Within ML-r2SCAN+rVV10, NaPH9C3O12 (space group C2) is found to have a bulk elastic modulus of 30 GPa.
ZnGa3SnP5 (space group P2_1/c) was studied in ML-r2SCAN, where its bulk elastic modulus equals 81 GPa.
Within ML-r2SCAN, Zr4PdGa (space group P4/mcc) is found to have a bulk elastic modulus of 118 GPa.
Within ML-r2SCAN, La6VSi2Ir2C8 (space group F-43m) is found to have a bulk elastic modulus of 130 GPa.
Within ML-r2SCAN+rVV10, CsTi3InSn4 (space group P6/mmm) is found to have a bulk elastic modulus of 36 GPa.
AgAl5Se8 (space group Amm2) was studied in ML-r2SCAN+rVV10, where its bulk elastic modulus equals 42 GPa.
ZrTaO4 (space group P-1) was studied in ML-r2SCAN, where its bulk elastic modulus equals 207 GPa.
SiCuAl (space group P213) was studied in ML-r2SCAN, where its bulk elastic modulus equals 114 GPa.
Mn3(BO3)2 (space group Pnnm) was studied in ML-r2SCAN, where its bulk elastic modulus equals 131 GPa.
Within ML-r2SCAN, Sc5Sn (space group Imm2) is found to have a bulk elastic modulus of 64 GPa.
LiBa8Ra2MnMo4O24 (space group I4/mmm) was studied in ML-r2SCAN+U, where its bulk elastic modulus equals 101 GPa.
Within ML-r2SCAN+rVV10, BrO2F (space group P212121) is found to have a bulk elastic modulus of 17 GPa.
AlSnS (space group R-3m) was studied in ML-r2SCAN+rVV10, where its bulk elastic modulus equals 36 GPa.
Within ML-r2SCAN, Ba31TmO31N (space group C2/m) is found to have a bulk elastic modulus of 74 GPa.
LiGdGe28Te3Se24S3 (space group P-1) was studied in ML-r2SCAN, where its bulk elastic modulus equals 22 GPa.
MgTiPt6 (space group Fm-3m) was studied in ML-r2SCAN, where its bulk elastic modulus equals 234 GPa.